ML-r2SCAN and HSE06 gives CuTa<sub>2</sub>O<sub>6</sub> (P3, #143) a strongest infrared line's intensity of 2412 km/mol. ML-r2SCAN+U and HSE06 gives ScVF<sub>7</sub> (Cmcm, #63) a strongest infrared line's intensity of 1117 km/mol. ML-r2SCAN+U and HSE06 predicts that FeS₃Sc (#161) has a strongest infrared line's intensity of 1310 km/mol. ML-r2SCAN gives LiBS<sub>2</sub> (R3c, #161) a strongest infrared line's intensity of 785 km/mol. ML-r2SCAN+U and HSE06 gives Ba<sub>6</sub>Sc<sub>6</sub>MnRuO<sub>21</sub> (C2/c, #15) a strongest infrared line's intensity of 5556 km/mol. ML-r2SCAN+rVV10 and r2SCAN gives La<sub>3</sub>CrSe<sub>6</sub> (Cmc2<sub>1</sub>, #36) a strongest infrared line's intensity of 421 km/mol. ML-r2SCAN+U and HSE06 gives YCrIrO<sub>6</sub> (P-31c, #163) a strongest infrared line's intensity of 4496 km/mol. ML-r2SCAN gives M-NdTaO<sub>4</sub> a strongest infrared line's intensity of 1352 km/mol.